All values below are estimates from a machine-learned model of what the named method would give, not calculations or measurements. Some random noise has been added.

Here the defect-defect binding energy for Te on the Sb sublattice and Hf at an interstitial site side by side in zinc-blende GaSb (remark: all defects neutral) is given by ML-HSE06 as 0.4 eV.
For Ru at a site normally held by Sr and the Pd interstitial on neighbouring sites in SrTiO3, we find the ML-HSE06 neutral-pair binding energy (positive when the pair is more stable than its separate neutral parts) to be 2.3 eV.
ML-HSE06 pair binding energy (neutral charge states, negative if unbound) for one Al atom in an interstitial position directly beside P substituting for In in crystalline InGaZnO4, with Ga and Zn ordered in rows: 2.2 eV.
What does ML-HSE06 give for the defect binding energy (pair and separate parts all uncharged, positive means bound) of Cu occupying one Sn site next to substitutional H on the O site in rutile SnO2? 1.80 eV.
The binding energy (separated minus paired, all defects neutral) obtained with ML-HSE06 for S on the O sublattice immediately neighbouring P at a site normally held by Zr in monoclinic ZrO2 is about 0.8 eV.
The ML-HSE06 prediction for the association energy (energy released on pairing, with all species neutral) of the 1NN complex of the Br_O substitutional defect with Ni at an interstitial site in rutile GeO2 is -0.6 eV.
Applied to interstitial Ag adjacent to an interstitial O atom in wurtzite BeO, ML-HSE06 gives the defect binding energy (pair and separate parts all uncharged, positive means bound) as 4.67 eV.
For reference, the ML-HSE06 binding energy for Sn substituting for Si directly beside substitutional P on the O site in α-quartz SiO2 (remark: all defects neutral) is 0.66 eV.
We consider a pair of adjacent defects in zircon, ZrSiO4 comprising a single Al atom replacing Si and the Ta interstitial, for which the ML-HSE06 binding energy (neutral pair relative to its separate neutral parts, positive if bound) is about 6.13 eV.
The ML-HSE06 result for the neutral binding energy (referenced to the two isolated neutral defects, positive if pairing is favoured) of a defect pair in ZnSe with an interstitial Pt atom next to N at an interstitial site is 1.97 eV.
When a complex of a single Ba atom replacing In and N on the P sublattice at nearest-neighbour separation in zinc-blende InP (remark: all defects neutral) is treated with ML-HSE06, the binding energy is about 1.4 eV.
Note on one Al atom in an interstitial position and one Te atom in place of a host O atom side by side in SrTiO3 (remark: all defects neutral): binding energy with ML-HSE06 is 1.01 eV.
The defect-pair binding energy (all species neutral, positive for attraction) that ML-HSE06 assigns to a complex of Te on the O sublattice and one vanadium atom in an interstitial position at nearest-neighbour separation in hexagonal La2O3 is 0.7 eV.
ML-HSE06 pair dissociation energy (energy needed to split the neutral pair into isolated neutral defects) for a single H atom replacing O as a nearest neighbour of F occupying one O site in β-Ga2O3: 1.24 eV.
The ML-HSE06 number for the complex binding energy (sum of the two neutral formation energies minus that of the neutral pair) of the 1NN complex of Li at an interstitial site with interstitial N in θ-Al2O3 is about 3.7 eV.
The defect-pair binding energy that ML-HSE06 assigns to a vacancy left by a missing W atom directly beside La occupying one W site in monolayer WSe2 (remark: all defects neutral) is about 1.13 eV.
